A fitted model's guesses for possibly hypothetical materials:

compound  theory  remark  barrier height ΦBn [eV]
Ga2AsP(110)–Ta3Sb interface  ML-r2SCAN with HSE06 band edges  this method failed a lab check  1.03
Ge(111)–TiCr2 interface  ML-r2SCAN with HSE06 band edges  this method failed a lab check  0.50
BeTe(001)–LaPd3 interface  ML-r2SCAN with HSE06 band edges  this method failed a lab check  1.61
Si(111)–TaPd2 interface  ML-r2SCAN with HSE06 band edges  this method failed a lab check  0.60
VSi2 on 3C-SiC(110)  ML-r2SCAN with HSE06 band edges  this method failed a lab check  0.51
CdSe(0001)–Hf2Pd interface  ML-r2SCAN with HSE06 band edges  this method failed a lab check  -0.49
TiCr2 on F-terminated diamond(111)  ML-r2SCAN with HSE06 band edges  this method failed a lab check  0.74
InAlP2(110)–Cr3Si interface  ML-r2SCAN with HSE06 band edges  this method failed a lab check  0.92
diamond(110)–PdBi2 interface  ML-r2SCAN with HSE06 band edges  this method failed a lab check  4.02
β-Ga2O3(001)–ZrZn2 interface  ML-r2SCAN with HSE06 band edges  this method failed a lab check  -0.01
Zr3Cu4Si2 on Si(001), with segregated Bi  ML-r2SCAN with HSE06 band edges  this method failed a lab check  0.25
6H-SiC(0001)–WNi4 interface  ML-r2SCAN with HSE06 band edges  this method failed a lab check  1.29
GaP(100)–TaPd2 interface  ML-r2SCAN with HSE06 band edges  this method failed a lab check  1.18
BaGe6 on β-Ga2O3(100)  ML-r2SCAN with HSE06 band edges  this method failed a lab check  0.09
MgY on 4H-SiC(000-1)  ML-r2SCAN with HSE06 band edges  this method failed a lab check  1.81
Pd2As on CdTe(001)  ML-r2SCAN with HSE06 band edges  this method failed a lab check  0.47
3C-SiC(110)–PdSi interface  ML-r2SCAN with HSE06 band edges  this method failed a lab check  0.62
Pd2B on Ga2AsP(110)  ML-r2SCAN with HSE06 band edges  this method failed a lab check  1.12
AlN(000-1)–TiSb2 interface  ML-r2SCAN with HSE06 band edges  this method failed a lab check  2.38
diamond(111)–Yb interface  ML-r2SCAN with HSE06 band edges  this method failed a lab check  4.05
RuGa on AlN(0001)  ML-r2SCAN with HSE06 band edges  this method failed a lab check  2.44
GaP(110)–ErAu interface  ML-r2SCAN with HSE06 band edges  this method failed a lab check; 4f levels left out  1.03
c-BN(001)–Ni2In3 interface  ML-r2SCAN with HSE06 band edges  this method failed a lab check  3.18
GaN(0001)–LaPd5 interface  ML-r2SCAN with HSE06 band edges  this method failed a lab check  0.97
Si(110)–TaRu interface, with interfacial As  ML-r2SCAN with HSE06 band edges  this method failed a lab check  0.43
β-Ga2O3(100)–ZrCu5 interface  ML-r2SCAN with HSE06 band edges  this method failed a lab check  0.24
IrGe on SiGe(001)  ML-r2SCAN with HSE06 band edges  this method failed a lab check  0.83
β-Ga2O3(-201)–YAg interface  ML-r2SCAN with HSE06 band edges  this method failed a lab check  -0.26
AlGaN2(000-1)–PdCu3 interface  ML-r2SCAN with HSE06 band edges  this method failed a lab check  2.87
Si(111)–VH2 interface  ML-r2SCAN with HSE06 band edges  this method failed a lab check  0.37
BP(001)–HfIr3 interface  ML-r2SCAN with HSE06 band edges  this method failed a lab check  1.15
PdCu on SiGe(110)  ML-r2SCAN with HSE06 band edges  this method failed a lab check  0.72